Approximate values from a learned model for materials that may not exist (not calculations):

formula, functional, remark, valence-band edge of the film above that of the substrate [eV]
tetragonal Bi2O2Te(101) on tetragonal Ba2OTe(001), ML-r2SCAN+rVV10 with HSE06 band edges, -, 0.60
B1 CdO(100) on hexagonal CdSe(0001)A, ML-r2SCAN+rVV10 with HSE06 band edges, -, -0.56
trigonal CaZn2P2(0001) on rhombohedral YOF(0001), ML-r2SCAN+rVV10 with HSE06 band edges, -, 3.78
monoclinic GdNbO4(22-1) on hexagonal GaN(11-20), ML-r2SCAN+rVV10 with HSE06 band edges, 4f levels left out, -1.42
orthorhombic YF3(010) on orthorhombic RuP2(101), ML-r2SCAN+rVV10 with HSE06 band edges, -, -5.59
cubic C(111) on tetragonal CuInSe2(110), ML-r2SCAN+rVV10 with HSE06 band edges, -, -0.44
R-3m Ba2NF(0001) on I-42m Cu2CdSiTe4(001), ML-r2SCAN+rVV10 with HSE06 band edges, -, 0.35
hexagonal BaAgSb(0001) on cubic Sc2O3(110), ML-r2SCAN+rVV10 with HSE06 band edges, -, 4.55